Estimates for ideal, clean interfaces

* film of rhombohedral Ni$_3$Se$_2$(01-12) on tetragonal CuInSe$_2$(110): surrogate r²SCAN+rVV10 (remark: this method failed a lab check: work of separation) work of separation 1.02 J m⁻²